Estimated by a model fitted to DFT

With surrogate r2SCAN+rVV10, we obtain for a cubic ZrMo₂(110)/cubic YZn(100) stack a work per unit area to separate the interface into two free surfaces of 3.5 J m-2. Calculations on I4/mcm Pt3Ge(112) on Pm-3m LaSn3(110) with surrogate r2SCAN+rVV10 yield a work per unit area to separate the interface into two free surfaces of 2.55 J m-2. With surrogate r2SCAN+rVV10, we obtain for a cubic LaPb₃(111)/rhombohedral GaGeTe(0001) stack (remark: this method failed a lab check: work of separation) a work per unit area to separate the interface into two free surfaces of 0.46 J m-2. Calculations on a hexagonal LiO(101̄0)/orthorhombic GeAsSe(001) stack with surrogate r2SCAN+rVV10 yield a work per unit area to separate the interface into two free surfaces of 0.23 J m-2.